Values estimated by a neural network for possibly hypothetical materials (not first-principles results).

| compound | space group | theory | E_ads(H) from BEEF-vdW [eV] |
|---|---|---|---|
| (001)-oriented NiScZn3 surface | P4/mmm, tetragonal | ML-BEEF-vdW, on RPBE's structures | -0.2 |